Approximate values: calculated results with some random noise added.

For reference, the approximate r2SCAN with HSE06 band edges p-type SBH for the MoIr/ZnO(101̄0) interface (remark: this method failed its lab check) is about 3.04 eV.
Note on Tl_Si at the GaP/Si(001) heterointerface (1.69×10¹⁴ per cm²): energy on the substitutional site in the first atomic layer of Si relative to the main interface site with approximate r²SCAN is about 0.0 eV.
Based on approximate r²SCAN, the E_seg at the most stable site for aluminum containing dissolved gold at 750 kelvin is estimated at about -0.50 eV.
Approximate HSE | substitutional B on Ge or Si sites at the Ge/Si₀.₂₅Ge₀.₇₅(001) interface (1.59×10¹⁴ per cm²) (remark: the alloy is an ordered stand-in) | E_seg (from bulk Ge) | 0.02 eV
Property: migration barrier within the (0 0 1) plane; system: Fᵢ diffusion in WSe₂ (P6₃/mmc, bulk 2H, q = -1) (remark: r2SCAN's barrier changed by -0.10 eV from the smaller supercell to the larger, so it may not be converged in the cell's size); approximate r²SCAN value: 1.3 eV.
With the approximate dielectric-dependent hybrid with spin–orbit coupling functional, the electron barrier from β-Al₀.₇₅Ga₁.₂₅O₃ into β-Al₀.₅Ga₁.₅O₃ for β-Al0.75Ga1.25O3/β-Al0.5Ga1.5O3 on β-AlGaO3(001) works out to about -0.22 eV.
This section concerns Al on Hf's site next to Y on Hf's site in monoclinic HfO2 (P21/c), whose metastable ε(−/2−) − Ev in approximate r²SCAN is 0.33 eV.
Going by approximate r²SCAN, the upper bound to the energy barrier for migration in three dimensions for Pᵢ diffusion in HfO₂ (P2₁/c, monoclinic, q = +5) should be 4.12 eV.
In this work, the W_sep for rhombohedral PdCoO₂(011̄2) grown on monoclinic MoTe₂(001) at the approximate r2SCAN+rVV10 level is about 0.28 J m⁻².
Note on a nearest-neighbor Si_Hf–Vac_Hf pair in HfO₂ (Pca2₁) (remark: Si_Hf–v_Hf(-4) may not be converged; v_Hf(-4) may not be converged; v_Hf can rearrange into a lower defect): association energy for Fermi level in the middle of the gap (energy released on pairing) with approximate HSE is 1.40 eV.
Entry for monoclinic GdTaO₄(001)/cubic AlAs(110) (remark: 4f levels left out): approximate r2SCAN+rVV10 with HSE06 band edges hole barrier from GdTaO₄ into AlAs = -3.7 eV.
In approximate HSE, the migration barrier within the (0 0 1) plane associated with Ruᵢ diffusion in BN (P6₃/mmc, hexagonal, q = +2) is 3.07 eV.
In the case of Sb substituting for Si in plane 3 (site 1, 4 Si neighbors) at the a-Co₀.₅₀Si₀.₅₀/Si interface, sample 2, the ΦBn shift from approximate HSE06 (VASP, unrelaxed) is -1.0 eV.
We report the approximate HSE metastable ε(−/2−) − Ev for a nearest-neighbor Sc_Zr–Sc_Zr pair in monoclinic ZrO₂ (P2₁/c) as 0.73 eV.
